# Learned estimates of DFT results for possibly hypothetical materials

triclinic MgMoAs₄O₉F₅ [P1] | ML-r2SCAN+U | conduction-band effective mass 5.2 mₑ
triclinic Rb₇Mg₇TiCl₂₅ [P-1] | ML-r2SCAN+rVV10 | conduction-band effective mass 19.7 mₑ
orthorhombic KBeFeCl₄ [P2₁2₁2₁] | ML-r2SCAN+rVV10 | conduction-band effective mass 32 mₑ
monoclinic Na₂Si₃O₇·H₂O [P2₁/c] | ML-r2SCAN | conduction-band effective mass 0.51 mₑ
rhombohedral Na₂₄OS₇F₈ [R3] | ML-r2SCAN, without spin-orbit coupling, over all directions | conduction-band effective mass 0.40 mₑ
monoclinic Ba₃Sc₂Bi₄ [C2/m] | ML-r2SCAN+rVV10 | conduction-band effective mass 1.70 mₑ
trigonal SrFe₅OsO₁₁ [P-3m1] | ML-r2SCAN+U | conduction-band effective mass 4.0 mₑ
trigonal CsFeTe₂O₈ [P-3] | ML-r2SCAN+U | conduction-band effective mass 3.2 mₑ
C7H11MnN2O4P [P21] | ML-r2SCAN+rVV10 | conduction-band effective mass 10.1 mₑ
triclinic SiSn₃H₄Br₃F₉ [P-1] | ML-r2SCAN | conduction-band effective mass 1.08 mₑ
tetragonal LaCeMo₂O₈ [I-4] | ML-r2SCAN+U | conduction-band effective mass 3.7 mₑ
C12H16Fe2CaO6 [P-1] | ML-r2SCAN+rVV10 | conduction-band effective mass 19.6 mₑ